ML-DFT-r2SCAN gives Au2Si4Y3 (C2/m) a reflectance dip wavelength of 424 nm. ML-DFT-r2SCAN gives TaSiAl2 (P4/mmm) a reflectance dip wavelength of 475 nm. ML-DFT-r2SCAN gives Yb2Cu3Sn2 (R-3m) a reflectance dip wavelength of 589 nm. ML-DFT-r2SCAN predicts that BaGd2Pd3 (P6/mmm) has a reflectance dip wavelength of 469 nm.